Machine-learning estimates for possibly hypothetical materials.

formula; symmetry; case; theory; remark; (0/-1) thermodynamic transition level below the conduction band edge [eV]
Al4SiO8; #12; P-on-O substitution; ML-r2SCAN with HSE06 band edges; further charges may be stable; 3.2
Zn4Se3Te; #215; O-on-Se substitution; ML-r2SCAN with HSE06 band edges; further charges may be stable; 0.1
K2SiSe3; #2; Br-on-Se substitution; ML-r2SCAN+rVV10 with HSE06 band edges; further charges may be stable; 1.0
HgCu2SiSe3S; #8; N-on-Se substitution; ML-r2SCAN with HSE06 band edges; further charges may be stable; 0.9
SnIn2ZnP4; #121; C-on-P substitution; ML-r2SCAN with HSE06 band edges; further charges may be stable; 1.4
TlHSnO2; #52; vacant O site; ML-DD-RSH-CAM; further charges may be stable; 0.6
AlBa2SbO6; #12; Ba on the Al site; ML-r2SCAN with HSE06 band edges; further charges may be stable; 3.1
beta-CuSCN; #186; F-on-S substitution; ML-HSE; further charges may be stable; 2.1
Ag2SnGeS4; Pmn21; Sb on Sn's site; ML-r2SCAN with HSE06 band edges; further charges may be stable; 0.6
Ca2NAt; R-3m; N on At's site; ML-HSE; further charges may be stable; 1.5
ZrHf2Ge3O12; #2; La-on-Hf substitution; ML-HSE; further charges may be stable; 4.7
Al6Ca4O12Se; #217; Si-on-Al substitution; ML-r2SCAN with HSE06 band edges; further charges may be stable; 0.0
Sr2GeSe4; #40; Al-on-Ge substitution; ML-DD-RSH-CAM; further charges may be stable; 2.3
BaGa2O(BO3)2; R32; interstitial O; ML-r2SCAN with HSE06 band edges; further charges may be stable; 2.8
ZnTiO3; R-3; Li on Zn's site; ML-r2SCAN with HSE06 band edges; further charges may be stable; 4.2
UK2O4; #139; Nb-on-U substitution; ML-r2SCAN with HSE06 band edges; further charges may be stable; 2.4
ScPr3O6; #148; vanadium-on-Pr substitution; ML-DD-RSH-CAM; "further charges may be stable; 4f levels left out"; 1.7
SnGa4O7; #31; Ga on the Sn site; ML-HSE; further charges may be stable; 1.3
NbBiO4; #15; native Bi interstitial; ML-r2SCAN with HSE06 band edges; further charges may be stable; 0.6
AgCu2PSe4; I-42m; Ag vacancy; ML-r2SCAN with HSE06 band edges; further charges may be stable; 1.2
ZnSiAsP; I212121; W on Si's site; ML-DD-RSH-CAM; further charges may be stable; 0.5
Cu4SiP8; #88; Ge-on-P substitution; ML-HSE; further charges may be stable; 1.7
InBiTeS2; #11; Mg-on-In substitution; ML-r2SCAN+rVV10 with HSE06 band edges; further charges may be stable; 1.5
In2Ca5P6; #55; Ru-on-In substitution; ML-r2SCAN+rVV10 with HSE06 band edges; further charges may be stable; 0.3